Estimates for ideal, clean interfaces

orthorhombic V<sub>3</sub>B<sub>4</sub>(001) covered by tetragonal Ta<sub>3</sub>B<sub>2</sub>(110); surrogate r2SCAN+rVV10; work of separation 5.19 J/m²
TiO<sub>2</sub>(101) (P4<sub>2</sub>/mnm) covered by cubic LuPd(110); surrogate r2SCAN+rVV10 (remark: this method failed a lab check: work of separation); work of separation 2.51 J/m²